Rough figures, taken from calculations and perturbed at random

Calculations on migration of the Pt interstitial in HfSiO₄ (hafnium silicate) (space group I4₁/amd) (zircon-type, charge state +2) with approximate HSE06 yield an E_mig along [0 0 1] of 0.72 eV. With approximate HSE06, we obtain for Pd migration by the interstitial mechanism in C (space group Fd-3m) (diamond-cubic, charge 0) a migration barrier for 3D percolation of 3.61 eV. With approximate r2SCAN, we obtain for B migration by the vacancy mechanism in La2O3 (space group P-3m1) (hexagonal, on La's site, paired with a vacancy of La, charge -3) a migration energy barrier Em parallel to the (0 0 1) plane of 1.36 eV. With approximate r2SCAN, we obtain for migration of the Cu interstitial in Al₂O₃ (alumina) (space group C2/m) (θ-phase, charge state +1) an E_mig along [0 1 0] of 0.61 eV.